Calculated results with some random noise added

- TaC, vacancy-mediated N_C (V_C partner), rock-salt: approximate r2SCAN hopping barrier for long-range diffusion (in all three dimensions) 2.99 eV